Surrogate-model predictions

When the Sc_Ga-V_Ga complex in monoclinic Ga2O3 is calculated with ML-HSE06, the binding energy of the complex formed via Sc_Ga(0) + v_Ga(+1) → Sc_Ga–v_Ga(+1) is -0.49 eV.